tetragonal Ag5La4Si4O16F in I-4; ML-DFT (r2SCAN); Poisson coefficient: 0.367
monoclinic Ba8PdZnAu2 in P2/m; ML-DFT (r2SCAN); Poisson coefficient: 0.304
tetragonal PrCoIn5 in P4/mmm; ML-DFT (r2SCAN); Poisson coefficient: 0.253
hexagonal Sc4PaS3 in P6_3/mmc; ML-DFT (r2SCAN); Poisson coefficient: 0.261
BiAsS3 in Pna21; ML-r2SCAN+rVV10; Poisson coefficient: 0.282
Ca8Zr4Sn3PtO24 in Fm-3m; ML-DFT (r2SCAN); Poisson coefficient: 0.273
Au6MgZn in P4/mmm; ML-DFT (r2SCAN); Poisson coefficient: 0.432
orthorhombic V4Si6P12Pd18Rh6W3 in Pmmn; ML-DFT (r2SCAN); Poisson coefficient: 0.318
Na14Zr7TlCl43 in Fm-3m; ML-r2SCAN+rVV10; Poisson coefficient: 0.306
Sc3AlF12 in P42/mnm; ML-DFT (r2SCAN); Poisson coefficient: 0.295
rhombohedral MnPdF6 in R-3; ML-r2SCAN+U; Poisson coefficient: 0.174
monoclinic Be2As3I in C2/c; ML-r2SCAN+rVV10; Poisson coefficient: 0.202
MgCoPd5 in P4/mmm; ML-DFT (r2SCAN); Poisson coefficient: 0.347
Zr3Ti3Y2 in Pmm2; ML-DFT (r2SCAN); Poisson coefficient: 0.309
Mg3IrRh4 in Pmmm; ML-DFT (r2SCAN); Poisson coefficient: 0.297
rhombohedral Sn5La3Te8 in R-3m; ML-r2SCAN+rVV10; Poisson coefficient: 0.304
rhombohedral Mn7Cr2B2As2O24 in R-3m; ML-r2SCAN+U; Poisson coefficient: 0.268
tetragonal AlRe3N5 in P4/m; ML-DFT (r2SCAN); Poisson coefficient: 0.285
Cu5Pd2In4 in Pbam; ML-DFT (r2SCAN); Poisson coefficient: 0.348
triclinic CdTiO3 in P-1; ML-DFT (r2SCAN); Poisson coefficient: 0.351
tetragonal TlSc2PS2 in P4_2/m; ML-r2SCAN+rVV10; Poisson coefficient: 0.274
orthorhombic Sr12PdPt6Rh3Au2 in Ima2; ML-DFT (r2SCAN); Poisson coefficient: 0.313
V3Co5B4Te3 in R3m; ML-DFT (r2SCAN); Poisson coefficient: 0.254
tetragonal HfMg12Al6Ga3Si2 in P-4; ML-DFT (r2SCAN); Poisson coefficient: 0.277